Rough figures, taken from calculations and perturbed at random

4H-SiC, complex of substitutional Be on the Si sublattice and a Sc atom occupying a Si site
functional: approximate HSE06
remark: Be_Si–Sc_Si(+1) can rearrange into a lower defect; Be_Si–Sc_Si can rearrange into a lower defect
transition level above valence band (+1/0): 0.18 eV

BN (F-43m), +1 state of the interstitial Li atom, zinc-blende
functional: approximate HSE06
rate-limiting migration barrier (in all three dimensions): 1.12 eV

tetragonal SrTiO3, Cu interstitial in charge state +2, unpaired electrons: 1
functional: approximate r2SCAN
hopping barrier for long-range diffusion (in all three dimensions): 1.73 eV

monoclinic HfO2, nearest-neighbor pair of Zr at a Hf site and C on the O site
functional: approximate HSE06
binding energy of the pair in charge state +4: -0.18 eV

monoclinic ZrO2, substitutional Ta on the Zr site directly beside the Sr-on-Zr substitution
functional: approximate HSE06
ε(-1/-2) above the valence band maximum: 4.39 eV

bulk 2H-WS2, C_S-Mo_W complex
functional: approximate HSE06
binding energy at E_F = the valence band's top: -0.24 eV

C (Fd-3m), In(C) diffusing via V(C), q = +1, diamond-cubic
functional: approximate HSE06
remark: At the highest saddle the closed shell isn't the lowest electronic state
migration barrier (in all three dimensions): 11.35 eV

wurtzite AlN (P63mc), Mg in place of one Al atom beside Ga substituting for Al
functional: approximate HSE06
equilibrium binding energy at mid-gap: 0.13 eV

hexagonal GaN, first-neighbour pair formed by one Si atom in place of a host Ga atom and a vacancy on the Ga sublattice
functional: approximate HSE06
pair binding energy (Si_Ga(+1) + v_Ga(-1) → Si_Ga–v_Ga(0)): 0.86 eV

Al2O3 (R-3c), Hf_Al bound to a nearest-neighbour Al vacancy, q = -2, corundum
functional: approximate r2SCAN
long-range migration barrier (within the (0 0 1) plane): 2.49 eV

HfZrO4 (Pc), C_O-C_O pair, an ordered alloy
functional: approximate HSE06
remark: the host may rearrange around C_O–C_O(+6); C_O–C_O(+6) may not be converged; a level of C_O–C_O may be missing
transition level above valence band (+6/+4): 2.03 eV

diamond cubic Si (Fd-3m), substitutional Ge on the Si sublattice next to a Cl interstitial
functional: approximate HSE06
thermodynamic charge transition level (+1/0) from the valence band: 0.83 eV